The following values are all machine-learning estimates of the named functional's results, rather than calculations or measurements. Some random noise has been added.

At the surrogate HSE06 level, the neutral binding energy (referenced to the two isolated neutral defects, positive if pairing is favoured) for a defect pair in GeO2 (P3121) with the V_Ge defect next to Br substituting for O is 6.30 eV.
Here the association energy (energy released on pairing, with all species neutral) for the H_i defect and interstitial Ta on neighbouring sites in litharge-type SnO is given by surrogate HSE06 as 1.4 eV.
Property: pair dissociation energy (energy needed to split the neutral pair into isolated neutral defects); system: an extra Nb atom between lattice sites and the C-on-O substitution side by side in rutile TiO2; surrogate HSE06 value: 3.6 eV.
Surrogate HSE06 | Fe at an interstitial site and the F_i defect on neighbouring sites in θ-Al2O3 | association energy (energy released on pairing, with all species neutral) | 4.84 eV
For reference, the surrogate HSE06 binding energy (cost of moving the two defects far apart, all species neutral) for a pair of adjacent defects in HfSiO4 comprising one Se atom in place of a host O atom and one Br atom in place of a host O atom is -0.2 eV.
At the surrogate HSE06 level, the binding energy (separated minus paired, all defects neutral) for the Ti interstitial paired with interstitial Au at nearest-neighbour distance in zinc-blende AlAs is 1.5 eV.
Modelling substitutional P on the As site directly beside Ti on the B sublattice in zinc-blende BAs with surrogate HSE06, one finds that the defect binding energy (pair and separate parts all uncharged, positive means bound) is 0.5 eV.
If you need the binding energy (separated minus paired, all defects neutral) for the nearest-neighbour pair of S at an interstitial site and an extra Na atom between lattice sites in ZnS (F-43m), surrogate HSE06 gives 2.24 eV.
Property: complex binding energy (sum of the two neutral formation energies minus that of the neutral pair); system: the nearest-neighbour pair of Ni at an interstitial site and Co occupying one In site in zinc-blende InP; surrogate HSE06 value: 1.1 eV.
Surrogate HSE06 predicts the binding energy for the nearest-neighbour pair of the S vacancy and the W adatom in monolayer WS2 (remark: all defects neutral) to be 2.2 eV.
Entry for the W interstitial and the Re-on-La substitution in adjacent positions in the La2O3 lattice: surrogate HSE06 pair binding energy (neutral charge states, negative if unbound) = 4.6 eV.
We consider a pair of adjacent defects in crystalline InGaZnO4, with Ga and Zn ordered in rows comprising a single H atom replacing O and Sb at a site normally held by Zn, for which the surrogate HSE06 pairing energy (isolated neutral defects minus neutral pair, positive if bound) is about 2.1 eV.
The surrogate HSE06 value of the pair binding energy (neutral charge states, negative if unbound) for a single Si vacancy next to the Cu-on-Si substitution in ZrSiO4 is about 0.64 eV.
We consider one Mo atom in place of a host Ca atom and the Cl_F substitutional defect on neighbouring sites in CaF2, for which the surrogate HSE06 binding energy (neutral pair relative to its separate neutral parts, positive if bound) is 0.6 eV.
For one Co atom adsorbed on the sheet immediately neighbouring the S_Se substitutional defect in monolayer WSe2, surrogate HSE06 gives the pair binding strength (energy by which the neutral pair lies below its separate neutral constituents) as 0.58 eV.
We consider N on the F sublattice in the first coordination shell of the O interstitial in fluorite CaF2, for which the surrogate HSE06 defect-pair binding energy (all species neutral, positive for attraction) is 4.3 eV.
